Estimates, from a fitted model

Columns: ML-estimated atomic volume Ω [Å³]; ML-estimated volume modulus [GPa]
LiHoO2, 12.88, 108
CsCaGeBr5, 35.7, 13.0
CsGdO2 (cesium gadolinium oxide), 19.42, 76
BaLaCl4 (barium lanthanum chloride), 28.6, 35.7
Li6AsS5Br, 19.23, 30.3
H3LiMg, 9.34, 41.0
Na6Hf2S7 (sodium hafnium sulfide) (P2_1/c), 22.9, 31.3
intermetallic Ta2Ru, 16.33, 248
Tl2PdI3 (thallium palladium iodide), 34.7, 17.8
Sr3SnO5 (strontium tin oxide) (Pnma), 15.34, 97
GaH4C6SBr3O4, 16.02, 11.0
Sr2NaFeO6 (strontium sodium iron oxide), 13.01, 87
intermetallic HoGaAg2, 19.06, 87
LaNbS4 (lanthanum niobium sulfide) (P2_1/c), 22.7, 66
NaGa4FeS8 (sodium gallium iron sulfide), 21.5, 41.0
Mn4BAsC6O19, 11.20, 78
Na2RhF6 (sodium rhodium fluoride), 13.20, 30.3
Ba2InSe6 (barium indium selenide) (P2_1/c), 29.8, 35.8
BaH4C2S2N2O2, 14.14, 16.0
Rb2LaInO4 (rubidium lanthanum indium oxide), 17.83, 78
Rb4Hg3Se2O11, 18.33, 34.7
Bi2ZnSe4O12, 14.86, 37.0
Br6H2Se, 26.9, 9.8
La4B1.88In0.12As5, 23.8, 78